Properties predicted by machine learning for real and hypothetical materials (not calculations):

ML-r²SCAN predicts that the (0001) CaPdP2O8 surface [P-3, trigonal] has an ionization potential of 6.98 eV.
ML-r²SCAN predicts that the (711) Cd2Ca2Ag3Tl5Na2S14 surface [C2/m, monoclinic] has an ionization potential of 5.06 eV.